Estimates, from a fitted model

Columns: ML-estimated shear modulus G [GPa]; ML-estimated volume per atom [Å³]; ML-estimated bulk modulus [gigapascals]; ML-estimated thermal conductivity [W/m·K]
VYNb = 25.4 20.8 90 11.4
V2CS = 109 11.52 200 20.3
Zr0.15Ta0.85C0.99 = 219 11.18 320 37.6
Mn0.98Mg0.01Ca0.01Se0.7C0.3O3 = 27.8 13.36 65 1.73
Be4CuBN10 = 36.6 10.71 80 8.1
Cr5.108Ge2.165Al0.5453In0.1817 = 74 13.53 130 3.71
Na18LuGe6InS24 = 12.6 22.6 30 1.05
Ge0.8Bi0.2 = 26.8 23.2 55 9.7
NdMn2 = 26.7 19.20 63 3.52
Co2InGaAs2O10 = 46.5 12.23 110 3.17
Gd2BaAl2O7 = 94 12.27 160 2.70
Zn3Ga2 = 35.2 16.77 72 53
SiC0.9661Au0.0508B0.015 = 147 11.09 190 43.9
CaSb = 23.3 31.5 42 2.09
ZrFeCl = 40.7 17.95 71 5.0
As2ErP2 = 39.4 20.7 69 2.96
Rb2PdF4 = 13.0 20.0 27 1.44
Sr2YCu3O7 = 67 12.50 120 6.5
K3Cu8O6 = 13.8 17.24 30 1.55
hexagonal CeMn2 (P6_3/mmc, no. 194) = 32.8 18.23 68 4.91
CrNbTa = 69 16.22 220 30.7
Te0.9Ni0.1 = 16.2 29.9 30 4.48
cubic K2.75Se0.25Bi (Fm-3m, no. 225) = 7.3 41.2 16 0.78
TiCuS3 = 26.6 18.28 55 1.44
TeW2 (Fd-3m) = 35.6 19.59 90 7.1
BeGa2O4 = 107 9.24 210 13.2
ZnN2 = 36.4 12.82 80 7.4
ZrNF = 84 12.38 170 6.5
Al0.784Sn0.016Co6.32W0.88 = 100 11.57 210 20.1
C0.96Hf0.5Nb0.0005Ta0.494V0.0055 = 212 11.63 290 28.9
MnCo2Sn0.77As0.23 (Fm-3m) = 78 13.17 170 27.4
Mn2AlPt2 = 60 14.93 150 21.8